Predictions of a model fitted to DFT for known or invented materials

Calculations on glassy Se73In14Ga7Ge6 with ML-r²SCAN+rVV10 (remark: a learned potential made the glass) yield an energy of formation of -0.30 eV/atom.

Calculations on CdBi2Te4 in R-3m with ML-r²SCAN+rVV10 yield a κL (avg., isotopically pure, 300 K, r2SCAN-BTE) of 1.08 W/m-K.

With ML-r²SCAN with HSE06's shift, we obtain for amorphous Ti64Nb25N11 oxide (remark: a learned potential made the glass; this method failed a lab check) a predicted E_Tauc of 3.95 eV.

Calculations on Si migration by the interstitial mechanism in ScSiSe6S in P-1 (charge: 2, path: the easiest) with ML-HSE06 on a learned potential's paths yield a migration barrier Em of 0.77 eV.